Crystal	Space group	Theory	Estimated band gap [eV]
CaTiO3	Cmcm	ML-r2SCAN	2.46
BeGaAsTe	No. 17	ML-r2SCAN+rVV10	1.62
C35H33NO4S	No. 1	ML-r2SCAN+rVV10	3.02
Bi5Rh2O12	No. 12	ML-r2SCAN	0.00
Be3WCr2N6	No. 156	ML-r2SCAN	1.16
MoTc	No. 164	ML-r2SCAN+rVV10	0.00
Co2NiPt	I-4m2	ML-r2SCAN	0.00
SrMg3Cd2	P6/mmm	ML-r2SCAN	0.00
CaLaSi2	Cmcm	ML-r2SCAN	0.00
HfInAg6	No. 123	ML-r2SCAN	0.00
Na3Al3Te2O12	No. 230	ML-PBEsol	3.02
Nb3InGe4Bi11	No. 164	ML-r2SCAN+rVV10	0.00
Nb2Mn2Au	No. 127	ML-r2SCAN	0.00
AlIn2FeCu4S8	No. 1	ML-r2SCAN	0.47
La3Ti3CoO3	No. 62	ML-r2SCAN	0.00
Li3(O2)F	No. 58	ML-r2SCAN	3.69